Estimates for ideal, clean interfaces

{"compound": "Gd2BiO2(103) (I4/mmm) on top of ScRh3(100) (Pm-3m)", "method": "ML-estimated r2SCAN+rVV10", "interface separation energy [J m-2]": 2.46}